Estimates for ideal, clean interfaces

| Formula | Method | Remark | Work of separation [J/m2] |
|---|---|---|---|
| LuPd(111) (Pm-3m)/LaCuOS(101) (P4/nmm) | ML-r2SCAN+rVV10 | this method failed a lab check: work of separation | 1.91 |
| W(110) (Im-3m)/NiO(100) (Fm-3m) | ML-r2SCAN+rVV10 | this method failed a lab check: work of separation | 1.33 |
| Bi4Se3(0001) (R-3m)/Al2TiO5(010) (Cmcm) | ML-r2SCAN+rVV10 | this method failed a lab check: work of separation | 0.43 |
| Ru(0001) (P63/mmc)/Na2PtO2(011) (Immm) | ML-r2SCAN+rVV10 | this method failed a lab check: work of separation | 0.85 |
| Pnma Nb2C(100) on I4/mmm Pt2Si(100) | ML-r2SCAN+rVV10 | - | 3.36 |
| Mg(0001) in contact with CaWO4(112) (scheelite type) | ML-r2SCAN+rVV10 | this method failed a lab check: a work of adhesion's change between two substrates | 0.63 |
| Fe(100) (Im-3m)/CoSn(10-10) (P6/mmm) | ML-r2SCAN+rVV10 | - | 3 |
| Ti5Al2C3(0001) (R-3m)/Ta2Ni(211) (I4/mcm) | ML-r2SCAN+rVV10 | - | 4.65 |